Surrogate-model predictions

| formula | functional | work of separation W_sep [J m⁻²] |
|---|---|---|
| Fm-3m Au(110) on I-42m V3S(101) | surrogate r²SCAN+rVV10 | 2.94 |